However they are worded, all statements below give machine-learned estimates of the named method's results, not calculations or measurements. Some random noise has been added.

Note on Sn(100) on Mo-ended Mo2B(001) (CuAl2 structure) with 1/3 ML of O trapped beneath the film (remark: not checked against measurements): film-substrate work of separation (including relaxation, with the impurity remaining on the surface where it is more stable) with ML-r2SCAN is about 1.3 J/m2.
The ML-r2SCAN result for the film-substrate work of separation (including relaxation, with the impurity remaining on the surface where it is more stable) of the Bi(0001)/CoSi2(110) (fluorite structure) stack with an amount of H equivalent to 1 ML between the layers (remark: not checked against measurements) is 0.5 J/m².
Applied to the Ag(111)/Ca-ended CaTiO3(010) (orthorhombic perovskite structure) junction incorporating S at 1/2 monolayer coverage (remark: not checked against measurements), ML-r2SCAN gives the work of separation (relaxed separated slabs minus the joined interface, per unit area, with the impurity on its preferred side) as 0.5 J/m².
Within ML-r2SCAN+rVV10, the work of adhesion (energy per area to part the interface into relaxed surfaces, leaving the impurity where the energy is lower) for the Tl(0001)/NbB(111) (CrB structure) interface with N at an areal density of 3.6 nm^-2 (remark: this method has passed no lab check, and failed one on pairs that react) comes to about 1.16 J/m².
Checked the ML-r2SCAN+rVV10 relaxed separation work (lower of the values for leaving the impurity on the film or on the substrate) for the Al(111)-on-B-ended aluminium diboride-type AlB2(0001) interface carrying 8.6 atoms of Zr per square nanometre (remark: this method has passed no lab check, and failed one on pairs that react) and got about 3.3 J/m2.
The relaxed work of separation (impurity left on the energetically preferred surface) for Cu(111) on MgB2(10-11) (aluminium diboride structure) with 3/4 ML of B where the two meet (remark: this method has passed no lab check, and failed one on pairs that react), according to ML-r2SCAN+rVV10, is 2.60 J/m2.
If you need the impurity-modified work of separation for W(110)/HfN(110) (rock salt structure) with C impurities at 8.1e14 cm⁻² between film and substrate (remark: not checked against measurements), ML-r2SCAN gives about 3.84 J/m².
